These calculated values have been blurred a little, so none is exact

Crystal & Case & Functional & Remark & (+1/0) donor level above the valence band [eV] \\
\hline
zinc-blende GaAs & gallium-on-arsenic antisite complexed with a vacancy on the arsenic sublattice & approximate DFT-HSE06 & Ga_As–v_As can rearrange into a lower defect & 0.75 \\